Machine-learning estimates, not calculations

| crystal | theory | remark | work of separation [J/m²] |
|---|---|---|---|
| monoclinic SrSiO3(11-1) on top of tetragonal K2PtCl4(201) | ML-estimated r²SCAN+rVV10 | - | 0.62 |
| delafossite PtCoO2(0001) on top of cubic ScAl3(100) | ML-estimated r²SCAN+rVV10 | - | 6.44 |
| rhombohedral MoB2(10-14) on top of trigonal CaI2(0001) | ML-estimated r²SCAN+rVV10 | this method failed a lab check: work of separation | 0.36 |
| NiAs-type RhTe(10-10) on top of cubic YPt3(100) | ML-estimated r²SCAN+rVV10 | - | 2.19 |